Estimates, from a fitted model

For each compound: ML-estimated highest phonon frequency [meV]; ML-estimated atomic volume [Å³]; ML-estimated thermal conductivity [W/m·K]; ML-estimated melting temperature [K]; ML-estimated enthalpy of formation [eV/atom]
CsAgN2, 189, 24.4, 1.3, 690, 0.14
Cs3TaI8, 21.3, 45.0, 0.38, 850, -1.2
HEu4(GaN2)3, 121, 14.72, 4.4, 1500, -1.0
PrSeI, 23.4, 33.9, 0.9, 1500, -2.0
barium technetium hydride (BaTcH9) (P63/mmc), 253, 10.50, 2.3, 650, -0.23
NbTe1.84Ni0.16 (C2/m), 33.0, 25.1, 1.6, 1500, -0.56
iron ruthenium oxide (Fe2RuO6), 91.4, 10.22, 11, 1500, -1.4
neodymium thallium chloride (NdTlCl4), 27.4, 28.6, 0.57, 840, -2.1
scandium platinum phosphide (ScPt4P2) (P42/mnm), 53.0, 15.32, 7.8, 1500, -0.9
SiCo2Se4, 55.9, 19.20, 2.1, 1200, -0.46
SrZr(GeO3)3, 113, 14.39, 2.2, 1800, -2.6
BeSiP2, 76.0, 16.54, 65, 2000, -0.50
Sr2Fe0.9215Ru0.0485Te0.89O6, 95.3, 12.45, 3.7, 1800, -2.4
cesium gallium carbide (CsGaC2), 196, 26.2, 3.8, 1000, 0.09